1. In$_7$Ni$_{16}$Mn$_6$ (Fm$\bar{3}$m, #225): ML-r²SCAN vibrational contribution to the free energy at 1000 K -390 meV atom⁻¹
2. La3ZnGa (Cmcm): ML-r²SCAN+rVV10 R(633 nm) 62.6 %
3. Pd$_{10}$SrN$_6$ (Pnma, #62): ML-r²SCAN unscreened Drude ħω_p 1.96 eV
4. Mo$_4$Fe$_{16}$Mn$_7$Ca$_4$PO$_{48}$ (P$\bar{4}$2m, #111): ML-r²SCAN+U largest phonon band gap 47 1/cm
5. MnNbRhSe4 (Cm): ML-r²SCAN min(E$_{non}$-FM) − E$_{FM}$ -11 meV per magnetic atom
6. V$_2$Ti$_2$Ba$_3$O$_{12}$ (Pn$\bar{3}$m, #224): ML-HSE average volume per atom 12.1 Å3/atom
7. Cu$_3$KP$_3$O$_8$F$_6$ (C2/c, #15): ML-r²SCAN A$_U$ 2.02
8. MoOCl (P4/nmm): ML-HSE electronic polarizability α$_e$ 6.48 Å³ per formula unit
9. Ga$_{10}$Ta$_2$Sc$_3$Sr$_3$ (R$\bar{3}$m, #166): ML-r²SCAN A$_U$ 0.36
10. Rh$_2$Ti$_4$I$_3$ (P$\bar{3}$m1, #164): ML-r²SCAN+rVV10 E$_{coh}$ per atom 4.75 eV per atom
11. ordered Sr$_{1.5}$Ca$_{1.5}$Zn$_2$Br$_2$O$_4$ (P4/mmm, #123), T = 300 K: ML-r²SCAN+rVV10 κ-weighted median phonon speed 2.32 km s⁻¹
12. IrNi$_2$ (Immm, #71): ML-r²SCAN imaginary part of the dielectric constant due to interband transitions at 0.5 eV 109
13. TlPdAg$_2$F$_6$ (C2/m, #12): ML-HSE optical reflectivity at photon energies below E$_g$ 0.084
14. AlMnFe$_2$ (P4mm, #99): ML-r²SCAN unscreened Drude ħω_p 4.18 eV
15. Cu$_2$Mn$_3$ (I4/mmm, #139): ML-r²SCAN maximum Drude plasma frequency 4.80 eV
16. La4VZn5In3Cu4 (P-42m): ML-r²SCAN E$_{coh}$ per atom 3.25 eV per atom
17. CoCs$_3$F$_6$ (C2/m, #12): ML-r²SCAN+U density of states effective mass for electrons 29 m_0
18. VNi$_3$ (101) [I4/mmm]/Nb$_5$Se$_4$ (100) [I4/m] stack, fit 2: ML-r²SCAN+rVV10 work function difference (film minus the substrate) 0.55 eV
19. C$_4$H$_6$F$_4$Tl$_2$N$_2$O$_{11}$S$_4$ (P$\bar{1}$, #2): ML-r²SCAN+rVV10 shifted to the HSE06 gap photon energy hν at the 10 per micron onset of direct absorption 6.15 eV
20. Al$_2$PtYb (Cmcm, #63): ML-r²SCAN absorption cross section per particle volume (C$_{abs}$/V) for a small sphere immersed in water, 400 to 700 nm 20.4 μm²/μm³
21. InPt$_4$Y (Cmmm, #65): ML-r²SCAN product of resistivity and electron mean free path along the least favourable axis 20.7 ×10⁻¹⁶ Ω m²
22. Al$_3$Hf$_2$Mg (P$\bar{3}$m1, #164): ML-r²SCAN R(550 nm) 54.7 %
23. Mg$_3$Ge$_6$Ru$_4$Pt$_2$ (I$\bar{4}$3m, #217): ML-r²SCAN density of states at the Fermi energy 0.359 per eV per atom
24. LiAsO3 (R-3c), (10-11) surface, from the bulk band edges: ML-r²SCAN electron affinity χ 4.61 eV
25. Pt$_2$PdCuZr$_3$O$_3$ (P4/mmm, #123): ML-r²SCAN C$_{44}$ 45.1 GPa
26. TaAlRa$_2$O$_6$ (I4/m, #87), $\mathrm{W_{Ta}}$, at the allowed chemical potentials that minimize its formation energy: ML-r²SCAN with HSE06 band edges (remark: further charges may be stable) formation energy at the VBM for charge state 0 0.82 eV
27. ZnZr$_2$ (P6$_3$/mmc, #194): ML-r²SCAN imaginary part of the dielectric constant due to interband transitions at 3 eV 16.2
28. CuGaMnNiCa (Cmm2, #35): ML-r²SCAN absorptance averaged over the solar spectrum in the opaque limit 39.5 %
29. VZrO$_4$ (I4$_1$/a, #88): ML-r²SCAN+U average volume per atom 10.7 Å3/atom
30. Ti3VAl2 (P-3m1): ML-r²SCAN imaginary part of the dielectric constant due to interband transitions at 3 eV 18.4
31. WBi$_{14}$O$_{24}$ (P2$_1$/m, #11): ML-r²SCAN + SOC r2SCAN+SOC band gap 2.37 eV
32. Rh$_3$IrIn$_{12}$Ti$_6$Ca$_9$Ba (Pmc2$_1$, #26): ML-r²SCAN min(E$_{non}$-FM) − E$_{FM}$ -3 meV per magnetic atom